ML estimates for possibly hypothetical materials (not calculations)

MgV4Al2 [#139] / ML-r2SCAN / ε2 at 0.5 eV excluding the intraband (Drude) term: 40